Estimates for ideal, clean interfaces

Task: estimate the surrogate r2SCAN+rVV10 result for hexagonal Re (10-11)/cubic Ni3Si (100).
Answer: work of separation 5.95 J/m²

Q: What does surrogate r2SCAN+rVV10 give for Pd (111)/B-terminated TiB2 (0001) (remark: this method has passed no lab check, and failed one on pairs that react)?
A: The work of separation is 4.5 J/m².

Task: estimate the surrogate r2SCAN+rVV10 result for cubic Rb3AuO (100)/tetragonal BaWO4 (001).
Answer: work of separation 0.6 J/m²

Task: estimate the surrogate r2SCAN+rVV10 result for tetragonal Ti5Se4 (110)/cubic Al (111).
Answer: work of separation 1.06 J/m²

Q: What does surrogate r2SCAN+rVV10 give for Fm-3m Co(100) on P63/mmc Tl(0001)?
A: The work of separation is 2.12 J/m².

Task: estimate the surrogate r2SCAN+rVV10 result for Pbca PdSe2(001) on P42/mnm GeO2(100).
Answer: work of separation 0.26 J/m²

Task: estimate the surrogate r2SCAN+rVV10 result for Pm-3m AuZn(100) on Fm-3m BaF2(111) (remark: this method failed a lab check: work of separation).
Answer: work of separation 0.46 J/m²

Task: estimate the surrogate r2SCAN+rVV10 result for cubic HoS (100)/cubic Ti3InN (100).
Answer: work of separation 1.86 J/m²